Surrogate-model predictions

## monoclinic HfO2 (P21/c), As on Hf's site next to Se on O's site
ML-predicted HSE results
remark: shallow levels aren't counted
transition level ε(1+/1−) measured from the VBM: 3.43 eV